These calculated values have been blurred a little, so none is exact

| compound | symmetry | system | functional | remark | result |
|---|---|---|---|---|---|
| bixbyite In2O3 | - | N_O-F_i pair | approximate HSE06 | N_O–F_i(+3) can rearrange into a lower defect; N_O–F_i(+3) is lower with its parts further apart; N_O–F_i(+1) can rearrange into a lower defect; the host may rearrange around N_O–F_i(+1); N_O–F_i can rearrange into a lower defect | +3/+1 ionization level above the VBM 1.26 eV |
| w-AlN | - | Hf on Al's site next to O on N's site | approximate HSE06 | - | ε(0/-1) referenced to the valence band edge 4.55 eV |
| α-Al2O3 | - | nearest-neighbour configuration of the Ga_Al substitutional defect and the Cu interstitial | approximate HSE06 | - | +2/+1 charge-state transition energy above the VBM 3.44 eV |
| HfSiO4 | I41/amd | P_Si-Ti_Hf complex | approximate HSE06 | - | -1/-2 thermodynamic level (from VBM) 6.42 eV |
| β-Ga2O3 | - | Li on Ga's site next to Li on Ga's site | approximate HSE06 | - | (-1/-3) level measured from the valence band maximum 2.54 eV |
| crystalline InGaZnO4, with Ga and Zn ordered in rows | - | W_In-H_i pair | approximate HSE06 | at or just beyond a band edge in HSE06 | thermodynamic charge transition level (+2/+1) from the valence band 3.31 eV |
| 4H-SiC | P63mc | interstitial H and a single N atom replacing C side by side | approximate HSE06 | - | (+2/0) level measured from the valence band maximum 1.35 eV |
| monoclinic HfO2 | - | nearest-neighbor pair of a Ti atom occupying a Hf site and substitutional Mg on the Hf sublattice | approximate HSE06 | - | 0/-2 ionization level above the VBM 1.28 eV |
| zinc-blende GaP | F-43m | Ga vacancy next to the V_P defect | approximate HSE06 | - | 0/-2 level relative to the VBM 0.74 eV |
| Hf0.5Zr0.5O2 in hafnia's polar orthorhombic form, with Hf and Zr in alternate (001) planes | - | Mg on Hf's site next to Y on Hf's site | approximate HSE06 | Mg_Hf–Y_Hf can rearrange into a lower defect | 0/-1 charge-state transition energy above the VBM 0.68 eV |
| Cu2O | Pn-3m | nearest-neighbor pair of an extra, interstitial H atom and substitutional Zn on the Cu sublattice | approximate HSE06 | - | ε(0/-1) above the valence band maximum 1.58 eV |
| monoclinic ZrO2 | - | Sc-on-Zr substitution paired with substitutional Nb on the Zr site at nearest-neighbour distance | approximate HSE06 | - | +1/0 charge-state transition energy above the VBM 0.4 eV |
| wurtzite ZnO | - | Mg_Zn-V_Zn complex | approximate HSE06 | - | thermodynamic -1/-2 level above the valence band 1.2 eV |
| zinc-blende GaAs | F-43m | substitutional Cu on the Ga site in the first coordination shell of S occupying one As site | approximate HSE06 | - | 0/-1 level, VBM-referenced 0.08 eV |
| silicon | - | complex of S replacing a Si atom and a C interstitial | approximate HSE06 | S_Si–C_i(0) can rearrange into a lower defect; S_Si–C_i(0) has rearranged away from the named sites; S_Si–C_i can rearrange into a lower defect | ε(+1/0) above the valence band maximum 0.29 eV |
| fluorite CaF2 | - | vacancy on the Ca site | approximate HSE06 | the host may rearrange around v_Ca(+1); a lower state of v_Ca(+1) may be missing; the host may rearrange around v_Ca(0) | +1/0 level relative to the VBM 1.33 eV |